Surrogate-model predictions for known or invented materials (not calculations)

Q: What does ML-RPBE give for CaZrCo2Ge2(1 0 1) surface (P4/nmm)?
A: The OH adsorption energy (RPBE) is -1.61 eV.

Task: estimate the ML-DFT (r2SCAN) result for ZnTe(110) covered by Cd.
Answer: areal energy density of the interface 0.26 J/m^2

Task: estimate the ML-r2SCAN+rVV10 result for TiO2(110) (rutile structure) with a Pt(111) overlayer (remark: this method failed a lab check).
Answer: W_sep 0.93 J/m^2

Task: estimate the ML-r2SCAN+rVV10 result for NaGeO(OH)3 (R-3).
Answer: static dielectric constant κ 5.48

Q: What does ML-DFT (r2SCAN) give for BaSrY3Ti7O16 (Pnma)?
A: The bulk modulus is 172 GPa.

Q: What does ML-r2SCAN+rVV10 with HSE06 band edges give for 1L-ZrSe2 in contact with Cu(110) (remark: this method failed a lab check)?
A: The E_c − E_F at the interface is 0.24 eV.

Q: What does ML-r2SCAN+rVV10 give for a single Te ↔ Mg site swap in Mg2Be2Te3Se (C2) (charge: 0)?
A: The formation energy of a close antisite pair is 4.54 eV.

Task: estimate the ML-DFT (r2SCAN) result for the Sn3Pt/a-SiO2 interface (remark: a learned potential made the glass; this method failed a lab check).
Answer: WF_eff 4.19 eV